crystal & theory & remark & energy of formation [eV per atom] \\
\hline
amorphous Si41C46H13 at 2.373 g/cm³ & ML-r2SCAN+rVV10 & a learned potential made the glass & 0.19 \\
Si63Te37 glass & ML-r2SCAN+rVV10 & a learned potential made the glass & 0.11 \\
non-crystalline Zr70Co23Si7 & ML-r²SCAN & a learned potential made the glass & -0.15 \\
Nb0.59Ca0.2Zr0.12Si0.09O0.466N1.086 glass & ML-r2SCAN+rVV10 & a learned potential made the glass & -1.83 \\
82.4BaO-7P2O5-10.7CaO glass (mol%) & ML-r2SCAN+rVV10 & a learned potential made the glass & -2.95 \\
Ba0.68Hf0.32O0.633N0.458 glass & ML-r2SCAN+rVV10 & a learned potential made the glass & -2.34 \\
Ti72N19C5H4 glass (ρ = 2.771 g/cm³) & ML-r2SCAN+rVV10 & a learned potential made the glass & -0.53 \\
amorphous As7Si20Te73 & ML-r2SCAN+rVV10 & a learned potential made the glass & 0.06 \\
amorphous Ta73Si17H10 at 2.341 g/cm³ & ML-r2SCAN+rVV10 & a learned potential made the glass & 0.02 \\
Sn13Ga10Te77 glass & ML-r2SCAN+rVV10 & a learned potential made the glass & -0.06 \\
non-crystalline Ni47Co29B24 & ML-r²SCAN & a learned potential made the glass & -0.03 \\
Si51N39Sc10 glass (ρ = 2.589 g/cm³) & ML-r2SCAN+rVV10 & a learned potential made the glass & -0.84 \\
B65C9H26 glass (ρ = 2.095 g/cm³) & ML-r2SCAN+rVV10 & a learned potential made the glass & 0.16 \\
33.6B2O3-35TiO2-12.4In2O3-19ZrO2 glass (mol%) & ML-r2SCAN+rVV10 & a learned potential made the glass & -2.78 \\
B77P15Ti8 glass & ML-r²SCAN & a learned potential made the glass & -0.11 \\
52.4SiO2-19Ta2O5-28.6HfO2 glass (mol%) & ML-r2SCAN+rVV10 & a learned potential made the glass & -3.12 \\
Ge63Sb8Te20Se9 glass & ML-r2SCAN+rVV10 & a learned potential made the glass & 0.10 \\
non-crystalline Co67Al14Nb14Si5 & ML-r²SCAN & a learned potential made the glass & -0.07 \\
94ZnO-6HfO2 glass (mol%) & ML-r2SCAN+rVV10 & a learned potential made the glass & -1.72 \\
Ge48Si18Se30Te4 glass & ML-r2SCAN+rVV10 & a learned potential made the glass & -0.02 \\
Si4C32N4H60 glass (ρ = 1.902 g/cm³) & ML-r2SCAN+rVV10 & a learned potential made the glass & -0.10 \\
Si0.67Al0.24Ca0.09O0.716N0.716 glass & ML-r2SCAN+rVV10 & a learned potential made the glass & -2.06 \\
52.7ZnO-19.8Al2O3-27.5SiO2 glass (mol%) & ML-r2SCAN+rVV10 & a learned potential made the glass & -2.53 \\
non-crystalline Ti66Al34 & ML-r²SCAN & a learned potential made the glass & -0.16 \\